Approximate values from a learned model for real and hypothetical materials (not calculations)

compound, symmetry, theory, conduction spin splitting [meV]
C7H6BrNO4S, #2, ML-r2SCAN + SOC, 0
Cd2F2O2Se, #13, ML-r2SCAN + SOC, 0
RhAl(BO3)2, R-3, ML-r2SCAN + SOC, 0
BeGeSe2, #156, ML-r2SCAN + SOC, 3
C8H12F6N4O6S2Pb, P-1, ML-r2SCAN + SOC, 0
KNi2P3Rb2Sc2, #5, ML-r2SCAN + SOC, 0
AgF4KZn, #107, ML-r2SCAN + SOC, 0
F6FrGaTl2, #166, ML-r2SCAN + SOC, 0
Cu4H30C19N10F4, #65, ML-r2SCAN + SOC, 0
F8Gd2Ra, #12, ML-r2SCAN + SOC, 0
magnetoplumbite-type Al12CaO19, -, ML-r2SCAN + SOC, 0
S12H14CoF3O2, P-1, ML-r2SCAN + SOC, 0
NaCaI3, P42nm, ML-r2SCAN + SOC, 0
CoMg2O6Sb, #146, ML-r2SCAN + SOC, 3
Rb4CeO4, P-1, ML-r2SCAN + SOC, 0
ClCs2I, #166, ML-r2SCAN + SOC, 0
Ba2O6RhSr, #12, ML-r2SCAN + SOC, 0
In2Se4Zn, #121, ML-r2SCAN + SOC, 0
Ba2CaTe3, #71, ML-r2SCAN + SOC, 0
BaCu2SSnTe3, #1, ML-r2SCAN + SOC, 46
AcH3, #126, ML-r2SCAN + SOC, 0
Br6KLaSn, #163, ML-r2SCAN + SOC, 0
Br2I4In2Np, #12, ML-r2SCAN + SOC, 0
C17H22N2Cl2, #59, ML-r2SCAN + SOC, 0